| Crystal | Symmetry | System | Method | Remark | Result |
|---|---|---|---|---|---|
| KInSb4 | Fdd2 | - | ML-hybrid DFT (HSE06) | - | estimated band gap 0.88 eV |
| PdF2 | C2/c | - | ML-r2SCAN and r2SCAN+rVV10 | - | electronic permittivity 4.19 |
| CsCdCl3 | Pnma | cadmium-on-cesium antisite defect (CdCs) | ML-r2SCAN+rVV10 with HSE06 band edges | further charges may be stable | transition level above valence band (+1/0) 3.41 eV |
| Cu2TiSe3 | C2/m | substitutional nitrogen impurity at the selenium site (NSe) | ML-r2SCAN with HSE06 band edges | further charges may be stable | transition level above valence band (0/-1) 0.02 eV |
| hafnium(0001)/1L-BiOI | - | - | ML-r2SCAN+rVV10 | - | unrelaxed work of separation 1.00 J/m² |
| Si4Se3 | R-3m | Si and Se on each other's sites, charge: 0 | ML-r2SCAN+rVV10 | - | energy to exchange two nearby atoms 1.41 eV |
| ordered Mg0.25Hg0.25Cd0.5Te | I-4 | - | ML-r2SCAN+rVV10 | - | mean electron effective mass 0.106 electron masses |
| Sc9Ti3Ga3Cu3S14 | P3m1 | - | ML-DFT (r2SCAN) | - | formation energy -1.63 eV per atom |
| junction between SrSnxTi1−xO3 (x = 0.75) and BaxCa1−xHfO3 (x = 0.5) on a (001) SrTiO3 substrate | - | - | an ML model of a dielectric-dependent hybrid + SOC | this method failed a lab check | hole barrier from the first layer into the second -0.08 eV |
| BeGeAsP | Cc | missing arsenic atom (VAs) | ML-DD-RSH-CAM | further charges may be stable | transition level above valence band (0/-1) 0.90 eV |
| K3ErTa2Al4Si2O17 | P63/mcm | - | ML-r2SCAN+U | - | hole mass 6.0 m_e |
| amorphous As33Ge32S21Se14 | - | - | an ML model of a learned potential | - | density 4.15 g/cm³ |